Estimates, from a fitted model

# ML-estimated band gap energy [eV]; ML-estimated Debye temperature [K]; ML-estimated rigidity modulus [GPa]
K<sub>0.25</sub>Tl<sub>8.75</sub>CeTe<sub>6</sub>: 0.54 122 13.9
O<sub>2</sub>H<sub>8</sub>CdCl<sub>6</sub>: 6.02 211 6.4
TlCu<sub>3.68</sub>Al<sub>0.32</sub>S<sub>3</sub>: 1.37 200 16.3
CdSi<sub>0.95</sub>Ge<sub>0.05</sub>P<sub>2</sub>: 2.21 361 40.0
LiSbTeO6: 3.73 476 66
V<sub>2</sub>ErGdS<sub>8</sub>: 1.46 269 22.7
LaKTeSe: 2.70 194 17.8
Ce<sub>2</sub>CBr<sub>2</sub>: 0.87 190 17.4
Y<sub>0.2</sub>Ga<sub>1.8</sub>O<sub>3</sub>: 5.01 563 81
CsSn<sub>0.2</sub>Ge<sub>0.8</sub>Br<sub>3</sub>: 2.33 140 7.9
ZnYbRbS<sub>3</sub>: 2.59 222 18.9
rubidium ditungstate [P2<sub>1</sub>/c, monoclinic]: 3.56 272 30.6
Si<sub>2.9</sub>C<sub>0.1</sub>N<sub>4</sub>: 5.37 942 121
KScTe<sub>2</sub>: 1.67 211 19.8
Sb<sub>2</sub>Te<sub>1.56</sub>Se<sub>1.44</sub> [R-3m, rhombohedral]: 0.36 177 19.7
HgPAgS4: 2.45 195 15.9
Te<sub>0.99</sub>Se<sub>0.01</sub>: 0.35 152 16.4
CuY<sub>3</sub>SiO<sub>7</sub>: 3.25 473 63
RbC<sub>2</sub>Se<sub>2</sub>FO<sub>4</sub>Br<sub>6</sub>: 3.02 135 5.3
PbTl<sub>4</sub>S<sub>3</sub>: 0.85 122 12.5
SrHgAsHO5: 3.35 280 27.6
WAlBi<sub>3</sub>O<sub>9</sub>: 3.16 310 47.5
Ca<sub>3.41</sub>Tm<sub>0.59</sub>Bi<sub>3</sub>: 0.30 188 23.5
Tl1.84Ag0.16SnAs2S6: 1.67 178 12.6
As<sub>2</sub>Ag<sub>4</sub>O<sub>7</sub>: 2.40 197 12.4
Na2Be3(GeS4)2: 3.42 326 20.4
K2RuBr6: 1.57 130 6.2
CrCaS<sub>4</sub>: 1.58 314 20.9
RbIn2PSe2: 1.81 187 14.6
Rb0.03Cs0.97Ta3Se2O12: 3.92 301 38.6
B<sub>0.6</sub>C<sub>0.4</sub>: 2.38 1297 174
K<sub>2.9</sub>Tl<sub>0.1</sub>Nb<sub>2</sub>AsSe<sub>11</sub>: 1.49 173 10.6